# Predictions of a model fitted to DFT for materials that may not exist (not first-principles results)

Ni2Pt3In3 in Pbam was studied in ML-r2SCAN+rVV10, where its formation enthalpy equals -0.4 eV per atom.
Within an ML model of a dielectric-dependent hybrid + SOC, the junction between K0.5Ag0.5Ta0.5Nb0.5O3 and NaSbO3 grown on LSAT(001) (remark: this method failed a lab check) is found to have a hole barrier from K0.5Ag0.5Ta0.5Nb0.5O3 into NaSbO3 of 1.4 eV.